formula, symmetry, case, functional, remark, result
La(111) on TiSi(001) (FeB structure), -, -, ML-r2SCAN+rVV10, this method failed a lab check, work of separation 2.47 J/m²
Al2AcYO6(100) surface, P4/mmm, -, ML-r²SCAN, -, surface energy 1.74 J/m2
Al0.5In0.5P/Ga0.375In0.625As heterojunction on InP(001), -, -, ML-HSE06 with spin–orbit coupling, this method failed a lab check, hole barrier from the first layer into the second -0.58 eV
CuAu(101) coating on polar orthorhombic hafnia-type ZrO2(110), -, -, ML-r2SCAN+rVV10, this method failed a lab check, work of separation 1.18 J/m²
AlSiTe3, P-31m, In_Te, ML-r2SCAN+rVV10 with HSE06 band edges, further charges may be stable, transition level above valence band (0/-1) 1.08 eV
PtSrO3, P63mc, -, ML-r²SCAN, -, static dielectric constant 10.9
Ni4Pd2Cu3, C2/m, -, ML-r²SCAN, -, plasma frequency 4.98 eV
Mo2LuRbO8, P-3m1, at 300 K, ML-r²SCAN, -, isotopically pure lattice thermal conductivity 1.14 W/(m K)
Mg2NbSb, Cmcm, -, ML-r2SCAN+rVV10, -, estimated band gap 0.00 eV
Ag4ZnPd3O8, C2, -, ML-r²SCAN, -, formation energy -0.51 eV/atom
Al0.125Ga0.875As/In0.5Al0.5P on Al0.875Ga0.125As(001), -, -, ML-HSE06 with spin–orbit coupling, this method failed a lab check, hole barrier from the first layer into the second 0.70 eV
V9Mn2Ge7C3, R-3m, "germanium vacancy (Va_Ge) diffusion, path: the easiest", ML-r2SCAN on a learned potential's paths, -, migration barrier 0.78 eV
amorphous Co61Y13Mg22Ta4, -, -, ML-r²SCAN, a learned potential made the glass, density 6.40 g/cm³
ReZr8Hf7O32, I-42m, -, ML-r²SCAN, -, electron effective mass 3.8 m_e
Ga0.5625In0.4375As/Ga0.1875Al0.8125As heterojunction on AlAs0.8125Sb0.1875(001), -, -, ML-HSE06 with spin–orbit coupling, this method failed a lab check, electron barrier from the first layer into the second 0.61 eV
ZnPt3Y2, Fmmm, -, ML-r²SCAN, -, formation energy -1.09 eV/atom